Q: What does ML-HSE06 hybrid DFT give for LiB$_2$PN$_4$ in I$\bar{4}$2m?
A: The estimated energy band gap is 4.64 eV.

Q: What does ML-r2SCAN meta-GGA give for RbHf$_7$N$_8$(10$\bar{1}$0) in P$\bar{6}$m2?
A: The E$_{surf}$ is 1.53 J/m2.